| Formula | Functional | Remark | Mass density (ρ) [g/cm3] |
|---|---|---|---|
| amorphous Zn35In27Sn23Ga15 oxide | ML-r2SCAN+rVV10 | a learned potential made the glass | 6.24 |
| a-Ta0.62Y0.13P0.25 | ML-DFT-r2SCAN | a learned potential made the glass | 11.87 |
| a-Ni0.72Al0.28 | ML-DFT-r2SCAN | a learned potential made the glass | 7.28 |
| non-crystalline Ga0.5In0.36Si0.14O1.57 | ML-r2SCAN+rVV10 | a learned potential made the glass | 5.43 |
| amorphous P50Se50 | ML-r2SCAN+rVV10 | a learned potential made the glass | 3.47 |
| non-crystalline Hf0.25Ge0.36As0.39 | ML-r2SCAN+rVV10 | a learned potential made the glass | 7.92 |
| non-crystalline La0.61Zr0.32Ge0.07O1.7 | ML-r2SCAN+rVV10 | a learned potential made the glass | 5.91 |
| non-crystalline Mg0.46Ga0.33Ge0.21O1.38 | ML-r2SCAN+rVV10 | a learned potential made the glass | 4.21 |